Output of a DFT surrogate (not calculations)

ML-r2SCAN+rVV10 predicts that the arsenic–aluminum anti-site defect pair in AlAs2K2Rb (Ibam, orthorhombic) (charge: 0) has an energy to exchange two nearby atoms of 2.63 eV. ML-DFT-r2SCAN gives Rh and Mn on each other's sites in AlMn6Rh6 (P6/mmm) (charge: 0) an energy to exchange two nearby atoms of 0.46 eV. ML-DFT-r2SCAN predicts that the nickel–scandium anti-site defect pair in B6Ni20Sc3 (Fm-3m, cubic) (charge: 0) has an energy to exchange two nearby atoms of 1.67 eV. ML-DFT-r2SCAN gives the strontium–platinum anti-site defect pair in O9Pt2Sr5 (P321, trigonal) (charge: 0) an energy to exchange two nearby atoms of 3.32 eV. ML-DFT-r2SCAN gives the silver–rhodium anti-site defect pair in AgRhY4 (F-43m, cubic) (charge: 0) an energy to exchange two nearby atoms of 0.80 eV. ML-r2SCAN+rVV10 predicts that the yttrium–zinc anti-site defect pair in Te4Y2Zn (Fd-3m, cubic) (charge: 0) has an energy to exchange two nearby atoms of 1.56 eV. ML-DFT-r2SCAN predicts that the gallium–indium anti-site defect pair in luzonite-type In0.25Ga0.75N (charge: 0) has an energy to exchange two nearby atoms of -0.34 eV. ML-DFT-r2SCAN predicts that Zr and Ge on each other's sites in Sr3ZrGe2O9 (P-3m1) (charge: 0) has an energy to exchange two nearby atoms of 0.15 eV. ML-DFT-r2SCAN predicts that the ruthenium–rhodium anti-site defect pair in Pt4Rh4Ru (I4/mmm, tetragonal) (charge: 0) has an energy to exchange two nearby atoms of -0.03 eV. ML-DFT-r2SCAN gives Cr and Nb on each other's sites in CrNb4Na8 (P63/mmc) (charge: 0) an energy to exchange two nearby atoms of 0.53 eV. ML-DFT-r2SCAN gives the oxygen–molybdenum anti-site defect pair in tetragonal MoNd2O6 (I4_1/acd, tetragonal) (charge: 0) an energy to exchange two nearby atoms of 8.61 eV. ML-DFT-r2SCAN gives Fe and Y on each other's sites in Y6Nb10Fe9Si10 (Pmmm) (charge: 0) an energy to exchange two nearby atoms of 2.95 eV. ML-DFT-r2SCAN predicts that the tin–vanadium anti-site defect pair in Hf5NbSn3V15 (P2/c, monoclinic) (charge: 0) has an energy to exchange two nearby atoms of 0.51 eV. ML-DFT-r2SCAN gives the boron–tungsten anti-site defect pair in B2W3 (P4/mbm, tetragonal) (charge: 0) an energy to exchange two nearby atoms of 7.22 eV. ML-r2SCAN+rVV10 gives the tin–magnesium anti-site defect pair in MgMn2O9Sn6 (P-1, triclinic) (charge: 0) an energy to exchange two nearby atoms of 1.12 eV. ML-DFT-r2SCAN gives the manganese–rhodium anti-site defect pair in Ba2Ge4MnRh3 (P-4m2, tetragonal) (charge: 0) an energy to exchange two nearby atoms of 0.15 eV. ML-DFT-r2SCAN predicts that the tantalum–sodium anti-site defect pair in C4NaTa3 (Pm-3m, cubic) (charge: 0) has an energy to exchange two nearby atoms of 2.02 eV. ML-DFT-r2SCAN predicts that the mercury–antimony anti-site defect pair in BaFHgSb (P4/nmm, tetragonal) (charge: 0) has an energy to exchange two nearby atoms of 1.72 eV. ML-r2SCAN+rVV10 predicts that La and K on each other's sites in K4La3YSi4S16 (Pnma) (charge: 0) has an energy to exchange two nearby atoms of 1.38 eV. ML-DFT-r2SCAN gives the platinum–niobium anti-site defect pair in NbPt3 (I4/mmm, tetragonal) (charge: 0) an energy to exchange two nearby atoms of 2.42 eV. ML-DFT-r2SCAN predicts that the copper–vanadium anti-site defect pair in Cu4V (I4/m, tetragonal) (charge: 0) has an energy to exchange two nearby atoms of 0.40 eV. ML-DFT-r2SCAN predicts that the carbon–nitrogen anti-site defect pair in Al8C3N4 (R-3m, rhombohedral) (charge: 0) has an energy to exchange two nearby atoms of -1.03 eV. ML-DFT-r2SCAN gives the barium–tin anti-site defect pair in Ba5Sn4 (C2/m, monoclinic) (charge: 0) an energy to exchange two nearby atoms of 2.33 eV. ML-r2SCAN+U predicts that the selenium–zirconium anti-site defect pair in Ga2Hf14O40Se8Zr7 (P1, triclinic) (charge: 0) has an energy to exchange two nearby atoms of 5.11 eV. ML-DFT-r2SCAN gives the aluminum–tin anti-site defect pair in AlSn3Sr2 (R-3m, rhombohedral) (charge: 0) an energy to exchange two nearby atoms of 0.32 eV. ML-r2SCAN+rVV10 predicts that Cu and Te on each other's sites in YCu3Te3 (Pnnm) (charge: 0) has an energy to exchange two nearby atoms of 3.35 eV. ML-DFT-r2SCAN predicts that the zinc–silicon anti-site defect pair in NSiYZn2 (Cmcm, orthorhombic) (charge: 0) has an energy to exchange two nearby atoms of 0.82 eV. ML-DFT-r2SCAN predicts that the aluminum–magnesium anti-site defect pair in Al2MgO4 (Fd-3m, cubic) (charge: 0) has an energy to exchange two nearby atoms of 0.87 eV. ML-DFT-r2SCAN predicts that the platinum–selenium anti-site defect pair in PtSe2 (C2/c, monoclinic) (charge: 0) has an energy to exchange two nearby atoms of 2.67 eV. ML-DFT-r2SCAN gives the iron–rhodium anti-site defect pair in FeRh3 (Pm-3m, cubic) (charge: 0) an energy to exchange two nearby atoms of 0.28 eV. ML-r2SCAN+rVV10 predicts that the molybdenum–oxygen anti-site defect pair in MoO2 (R3m, rhombohedral) (charge: 0) has an energy to exchange two nearby atoms of 12.43 eV. ML-DFT-r2SCAN gives the palladium–gallium anti-site defect pair in Ga3Hf2Pd9Rh8 (C2/m, monoclinic) (charge: 0) an energy to exchange two nearby atoms of 0.47 eV.